# Machine-learning estimates for known or invented materials (not simulated directly)

When Ga6O3N4 in P63/mmc is calculated with ML-r²SCAN, the estimated band gap is 1.60 eV.